Estimated by a model fitted to DFT

Within surrogate HSE06, a defect pair of silicon-site magnesium and silicon-site niobium in low quartz (SiO₂) is found to have a pair binding energy (Mg_Si²⁻ + Nb_Si⁺ → (Mg_Si–Nb_Si)⁻, positive means attraction) of 2.48 eV.
Within estimated HSE06, a defect pair of gallium-site tin and gallium-site tungsten in β-Ga₂O₃ (space group C2/m, no. 12) is found to have a pair binding energy (neutral pair from neutral constituents, positive means attraction) of -0.06 eV.